| Formula | Symmetry | Theory | Strongest infrared line's intensity [km/mol] |
|---|---|---|---|
| La2MgMoO6 (lanthanum magnesium molybdenum oxide) | P-1, no. 2 | ML-r2SCAN | 1211 |
| BaMgNiH4 | P213 | ML-r2SCAN | 1983 |